interface of Sr₀.₅Pb₀.₅SnO₃ with SrTi₀.₇₅Ge₀.₂₅O₃ on a (001) KTaO₃ substrate; an ML model of a dielectric-dependent hybrid+SOC (remark: this method failed a lab check); conduction band offset (second layer relative to the first layer): -0.20 eV